Machine-learning estimates, not calculations

tetragonal SnO2 (110)/orthorhombic Ca2Si (100) stack; surrogate r2SCAN+rVV10; work of interfacial separation 1.8 J/m²
cubic Ti3AlC (100)/tetragonal TaO2 (100) stack; surrogate r2SCAN+rVV10; work of interfacial separation 2.5 J/m²
cubic NdS (100)/cubic MgAg (100) stack; surrogate r2SCAN+rVV10; work of interfacial separation 1.1 J/m²
tetragonal Ta5Ge3 (101)/hexagonal K3As (10-10) stack; surrogate r2SCAN+rVV10 (remark: this method failed a lab check: work of separation); work of interfacial separation 1.2 J/m²
tetragonal CuBS2 (103)/trigonal CaMg2Bi2 (10-11) stack; surrogate r2SCAN+rVV10; work of interfacial separation 1 J/m²
tetragonal Mo5Ge3 (100)/cubic TiRu (100) stack; surrogate r2SCAN+rVV10; work of interfacial separation 3.5 J/m²
rhombohedral MgPdF6 (0001)/rhombohedral Ga2O3 (0001) stack; surrogate r2SCAN+rVV10; work of interfacial separation 1 J/m²
Im-3m Na(100) on Pmmn CuTe(001); surrogate r2SCAN+rVV10; work of interfacial separation 1 J/m²
tetragonal InGaAs2 (100) [zincblende (110)]/hexagonal SrP (10-10) stack; surrogate r2SCAN+rVV10; work of interfacial separation 1.1 J/m²
P63/mmc AlTi4N3(0001) on I41/amd Mo2N(100); surrogate r2SCAN+rVV10; work of interfacial separation 4.8 J/m²
rhombohedral PtTe (0001)/cubic BeS (111)A stack; surrogate r2SCAN+rVV10 (remark: this method failed a lab check: work of separation); work of interfacial separation 0.4 J/m²
cubic TbTe (100)/cubic Ge (110) stack; surrogate r2SCAN+rVV10 (remark: this method failed a lab check: work of separation); work of interfacial separation 1.2 J/m²
orthorhombic BaAg2 (011)/tetragonal MoB (001) stack; surrogate r2SCAN+rVV10; work of interfacial separation 1.9 J/m²
Fd-3m ZrMo2(110) on Cmcm TiSi2(021); surrogate r2SCAN+rVV10; work of interfacial separation 4.5 J/m²
cubic CdTe (100)/tetragonal HfGeO4 (001) stack; surrogate r2SCAN+rVV10; work of interfacial separation 0.4 J/m²
P63/mmc Na3Sb(10-10) on Cmc21 Al4CO4(110); surrogate r2SCAN+rVV10; work of interfacial separation 1.3 J/m²
wurtzite-type GaN (10−10) covered by Ag (111); surrogate r2SCAN+rVV10 (remark: this method failed its lab check); work of separation (WoS) 1.4 J/m²
Fm-3m AcH2(110) on P43212 Cu2S(101); surrogate r2SCAN+rVV10 (remark: this method failed a lab check: work of separation); work of interfacial separation 1.9 J/m²
tetragonal TiGa3 (001)/cubic BaSe (100) stack; surrogate r2SCAN+rVV10 (remark: this method failed a lab check: work of separation); work of interfacial separation 0.8 J/m²
rock salt-type VC (001) covered by Co (0001); surrogate r2SCAN+rVV10 (remark: this method has passed no lab check, and failed one on pairs that react); work of separation (WoS) 3.4 J/m²
P21/c MoO2(010) on Im-3m Fe(110); surrogate r2SCAN+rVV10; work of interfacial separation 2.7 J/m²
orthorhombic YGe (010)/hexagonal Ti (10-11) stack; surrogate r2SCAN+rVV10; work of interfacial separation 3 J/m²
cubic Rb2TeCl6 (100)/tetragonal RuIn3 (001) stack; surrogate r2SCAN+rVV10; work of interfacial separation 0.3 J/m²
P-3m1 TiTe2(0001) on F-43m AlP(111)A; surrogate r2SCAN+rVV10 (remark: this method failed a lab check: work of separation); work of interfacial separation 0.6 J/m²
cubic Ti2C (111)/orthorhombic OsP2 (001) stack; surrogate r2SCAN+rVV10 (remark: this method failed a lab check: work of separation); work of interfacial separation 5.4 J/m²
Rh(111) on TiSi-ended Ti5Si3(10−11) (Mn5Si3 structure); surrogate r2SCAN+rVV10 (remark: this method has passed no lab check, and failed one on pairs that react); work of separation (WoS) 5.1 J/m²
Pnma Ir3Si4(100) on Im-3m Fe(100); surrogate r2SCAN+rVV10; work of interfacial separation 4.4 J/m²
P6422 TaSi2(10-10) on P-62m Pd2Si(10-10); surrogate r2SCAN+rVV10; work of interfacial separation 3.5 J/m²
tetragonal NbAs (001)/trigonal MgBr2 (0001) stack; surrogate r2SCAN+rVV10 (remark: this method failed a lab check: work of separation); work of interfacial separation 0.7 J/m²
cubic Nb3Au (100)/tetragonal Ta2B (001) stack; surrogate r2SCAN+rVV10; work of interfacial separation 4.5 J/m²
Pm-3m YMg(100) on Cmcm ScGe2(001); surrogate r2SCAN+rVV10; work of interfacial separation 2.7 J/m²
tetragonal LaSF (001)/cubic Mg3NF3 (100) stack; surrogate r2SCAN+rVV10; work of interfacial separation 1 J/m²